# Predictions of a model fitted to DFT for real and hypothetical materials

BaSrY2S5 (space group Cmcm), S vacancy; ML-DD-RSH-CAM (remark: further charges may be stable); (+/0) CTL above the VBM: 2.8 eV
Sc7InMo12O48 (space group P21), Sc on Mo's site; ML-r2SCAN with HSE06 band edges (remark: further charges may be stable); (+/0) CTL above the VBM: 2.1 eV
orthorhombic germanium selenide (space group Pnma), phosphorus atom occupying a germanium lattice site; ML-HSE06 (remark: further charges may be stable); (+/0) CTL above the VBM: 1.0 eV
InVO4 (space group Cmcm), Cl on O's site; ML-HSE06 (remark: further charges may be stable); (+/0) CTL above the VBM: 2.8 eV